Machine-learning estimates, not calculations

surrogate r2SCAN+rVV10 gives Fm-3m Cu(100) on Fm-3m Cs2ZrCl6(110) (remark: this method failed a lab check: work of separation) a work of separation of 0.3 J/m². surrogate r2SCAN+rVV10 gives the orthorhombic NiGe(001)/tetragonal K2PdCl4(100) interface (remark: this method failed a lab check: work of separation) a work of separation of 0.3 J/m². surrogate r2SCAN+rVV10 predicts that the cubic YPd3(111)/cubic Au(111) interface has a work of separation of 3 J/m². surrogate r2SCAN+rVV10 predicts that the cubic ScRh3(110)/monoclinic Y2Si2O7(110) interface (remark: this method failed a lab check: work of separation) has a work of separation of 1.3 J/m². surrogate r2SCAN+rVV10 predicts that the monoclinic CuAl(11-2)/hexagonal MoP(0001) interface has a work of separation of 4.1 J/m². surrogate r2SCAN+rVV10 gives the tetragonal Mo5Si3(101)/monoclinic As2Te3(100) interface (remark: this method failed a lab check: work of separation) a work of separation of 2.3 J/m². surrogate r2SCAN+rVV10 predicts that the cubic Ir(111)/hexagonal TaSi2(0001) interface has a work of separation of 5.8 J/m². surrogate r2SCAN+rVV10 predicts that P4/nmm TaMoN(001) on Pm-3m BaNbO3(100) has a work of separation of 1.5 J/m². surrogate r2SCAN+rVV10 predicts that the cubic YSe(100)/tetragonal IrO2(100) interface has a work of separation of 3.4 J/m². surrogate r2SCAN+rVV10 gives the rhombohedral SrSn2As2(0001)/tetragonal HfO2(001) interface (remark: this method failed a lab check: work of separation) a work of separation of 0.4 J/m². surrogate r2SCAN+rVV10 predicts that the trigonal Sb2Te(0001)/cubic K(111) interface has a work of separation of 0.9 J/m². surrogate r2SCAN+rVV10 gives Fm-3m Co(111) on Fm-3m TbAs(100) a work of separation of 2.4 J/m².